ML estimates

Task: estimate the ML-r²SCAN with HSE06 band edges result for a ZrW$_2$/Si(111) stack (remark: this method failed a lab check).
Answer: E$_c$ − E$_F$ at the interface 0.3 eV